Surrogate-model predictions

Within ML-r2SCAN+rVV10, P21/c Pd7Se2(001) on I4/mmm WSi2(110) is found to have a work of separation W_sep of 3.09 J/m².
Pd3Sn(111) [Pm-3m] with a VNi3(112) [I4/mmm] overlayer was studied in ML-r2SCAN+rVV10, where its work of separation W_sep equals 3.69 J/m².
TiN(001) on W5Si3(101) (W5Si3 structure) was studied in ML-r2SCAN+rVV10 (remark: this method has passed no lab check, and failed one on pairs that react), where its work of separation W_sep equals 2.85 J/m².
P4/nmm Bi2OS2(001) on Pm-3m SrTiO3(100) was studied in ML-r2SCAN+rVV10, where its work of separation W_sep equals 1.17 J/m².
Within ML-r2SCAN+rVV10, LaH2(110) [Fm-3m] with a MoO2(100) [P2_1/c] overlayer is found to have a work of separation W_sep of 1.77 J/m².
Within ML-r2SCAN+rVV10, P6/mmm YSi2(11-20) on Cmcm SrSn(010) is found to have a work of separation W_sep of 0.92 J/m².
ScAuSn(110) [F-43m] with a NdCd(111) [Pm-3m] overlayer was studied in ML-r2SCAN+rVV10 (remark: this method failed a lab check: work of separation), where its work of separation W_sep equals 2.19 J/m².
Within ML-r2SCAN+rVV10, Sn(101) [I4_1/amd] with an AlTi4N3(0001) [P6_3/mmc] overlayer is found to have a work of separation W_sep of 3.5 J/m².
TiSi2(010) [Fddd] with a TiRe(111) [Pm-3m] overlayer was studied in ML-r2SCAN+rVV10, where its work of separation W_sep equals 5.13 J/m².
Ir(001) on aluminium diboride-structured MgB2(10−11) was studied in ML-r2SCAN+rVV10 (remark: this method has passed no lab check, and failed one on pairs that react), where its work of separation W_sep equals 4.56 J/m².
Within ML-r2SCAN+rVV10, P-6m2 MoP(10-11) on P4/mbm Ta3B2(110) is found to have a work of separation W_sep of 5.16 J/m².
Within ML-r2SCAN+rVV10, ThTe(111) [Pm-3m] with a PdGa(110) [P2_13] overlayer is found to have a work of separation W_sep of 3.04 J/m².
BaSiF6(10-10) [R-3m] with a MoO2(001) [P4_2/mnm] overlayer was studied in ML-r2SCAN+rVV10 (remark: this method failed a lab check: work of separation), where its work of separation W_sep equals 0.65 J/m².
Within ML-r2SCAN+rVV10, Hf2Si(001) [I4/mcm] with a Nb(100) [Im-3m] overlayer is found to have a work of separation W_sep of 4.85 J/m².
ZnCO3(10-14) [R-3c] with a TeO2(100) [P4_12_12] overlayer was studied in ML-r2SCAN+rVV10, where its work of separation W_sep equals 0.51 J/m².
Within ML-r2SCAN+rVV10, CoB(001) [Pnma] with a W2C(010) [Pbcn] overlayer is found to have a work of separation W_sep of 5.1 J/m².
Within ML-r2SCAN+rVV10, Fm-3m Pt(111) on Pm-3m TbMg(100) is found to have a work of separation W_sep of 4.74 J/m².
Within ML-r2SCAN+rVV10, TiSb2(110) [I4/mcm] with a Pt3Ge(101) [I4/mcm] overlayer is found to have a work of separation W_sep of 2.9 J/m².
Within ML-r2SCAN+rVV10, Cu(111) [Fm-3m] with a Co(10-11) [P6_3/mmc] overlayer is found to have a work of separation W_sep of 3.87 J/m².
ZrO2(001) [P4_2/nmc] with a Ho(0001) [P6_3/mmc] overlayer was studied in ML-r2SCAN+rVV10 (remark: this method failed a lab check: work of separation), where its work of separation W_sep equals 2.22 J/m².
HfSe3(001) [P2_1/m] with a ZnF2(110) [P4_2/mnm] overlayer was studied in ML-r2SCAN+rVV10, where its work of separation W_sep equals 0.25 J/m².
Within ML-r2SCAN+rVV10, K2PtCl4(100) [P4/mmm] with a Ge(111) [Fd-3m] overlayer is found to have a work of separation W_sep of 0.31 J/m².
Within ML-r2SCAN+rVV10, TaN(11-20) [P-62m] with a MnAl(001) [P4/mmm] overlayer is found to have a work of separation W_sep of 3.51 J/m².
Tl(0001) on β-YF3-structured YF3(111) was studied in ML-r2SCAN+rVV10 (remark: this method failed a lab check: a work of adhesion's change between two substrates), where its work of separation W_sep equals 0.37 J/m².